Estimates for ideal, clean interfaces

Within surrogate r²SCAN+rVV10, CuPd(110) on Sn-terminated SrSnO3(010) (remark: this method failed a lab check: a work of adhesion's change between two substrates) is found to have an interface separation energy of 1.76 J/m^2.
a hexagonal Zr(10-11)/orthorhombic Ag2SeO4(001) junction was studied in surrogate r²SCAN+rVV10 (remark: this method failed a lab check: work of separation), where its work of separation per unit area equals 6.78 J/m^2.
Within surrogate r²SCAN+rVV10, an antifluorite Ir2P(100)/tetragonal Mo2B(101) junction is found to have a work of separation per unit area of 5.9 J/m^2.
a hexagonal NbN(10-10)/matlockite-type CaHBr(001) junction was studied in surrogate r²SCAN+rVV10 (remark: this method failed a lab check: work of separation), where its work of separation per unit area equals 0.24 J/m^2.